Mg3WO6 (R-3, No. 148), S substitutional on O, at the defect's most favorable μ limit
functional: ML-r²SCAN with HSE06 band edges
remark: further charges may be stable
E_form (EF at midgap): 1.74 eV